According to ML-r²SCAN, the a-SiO₂/a-HfO₂ heterostructure with a ternary oxide interlayer of 50 cation% Ag and 50 cation% Sc (remark: a learned potential made the glass; this method failed a lab check; the HfO2 is largely crystalline) has a threshold voltage shift ΔVth of -0.736 V.
At the ML-r²SCAN+rVV10 with HSE06 band edges level, P-3m1 CaO2H2(0001) on P-3m1 Pr2O3(0001), fit 2 (remark: 4f levels left out) shows a VBM of CaO₂H₂ relative to Pr₂O₃ of -0.84 eV.
According to ML-RPBE, Mn₃Ir (100) (space group #47) has a ΔE_HCOO* (RPBE) of -1.69 eV.
According to ML-r²SCAN, the (11-3) surface of Hf2Zr3Si4 (space group P21/c) has a work function Φ of 3.81 eV.
At the ML-r²SCAN level, La₃Ni₃Si (space group #12) shows an electrical resistivity at 300 K of 144 μΩ cm.
At the ML-HSE06 level, Na₇SiAu₇O₁₅ (space group #119) shows an estimated Eg of 2.38 eV.
At the ML-HSE06 level, ZnRe₄Zr₂Cl₁₂ (space group #1) shows an estimated Eg of 2.28 eV.
According to ML-r²SCAN+U, CaNiGaO₄ (space group #2) has an estimated Eg of 0.70 eV.